Estimates, from a fitted model

# ML-estimated indentation hardness [gigapascals]; ML-estimated thermal conductivity κ [W/(m K)]; ML-estimated highest phonon frequency [cm⁻¹]; ML-estimated bulk modulus [GPa]; ML-estimated volume per atom [Å³]
Fe1.96Ni0.04B = 12.9 21 630 222 9.25
GeN0.02C0.98 = 23.9 190 820 184 12.14
SnLu3N = 7.8 16 400 106 20.1
Fd-3m Zr2Sc = 1.86 16 220 78 23.7
TiErB4 = 19.3 60 840 211 10.09
B6Pt = 23.6 34 1200 232 8.21
Hf0.03La1.97C2.949 = 7.6 2.9 1200 91 17.11
Zr12La = 2.16 11 190 81 24.4